Estimated by a model fitted to DFT

Q: What does ML-estimated r2SCAN+rVV10 give for rhombohedral Ga<sub>2</sub>O<sub>3</sub>(01-12) deposited on ferroelectric orthorhombic ZrO<sub>2</sub>(100)?
A: The work of separation per unit area is 2.35 J/m2.

Task: estimate the ML-estimated r2SCAN+rVV10 result for I4/mmm Pa(101) on I4/mmm Pt2Si(100).
Answer: work of separation per unit area 4.46 J/m2

Q: What does ML-estimated r2SCAN+rVV10 give for monoclinic Ni<sub>3</sub>Sn<sub>4</sub>(001) deposited on trigonal Ti<sub>2</sub>O(01-11)?
A: The work of separation per unit area is 2.69 J/m2.

Task: estimate the ML-estimated r2SCAN+rVV10 result for monazite-type LaVO<sub>4</sub>(010) deposited on trigonal La<sub>2</sub>O<sub>3</sub>(0001).
Answer: work of separation per unit area 0.81 J/m2